crystal; space group; functional; remark; result
Pd3Fe4SeN2(01-18) surface; No. 166; ML-r²SCAN; -; r2SCAN Ead(OH) -0.48 eV
orthorhombic LaCrO3(001) grown on orthorhombic Bi2Al4O9(010); -; ML-r2SCAN+rVV10; this method failed a lab check; W_sep 0.85 J m⁻²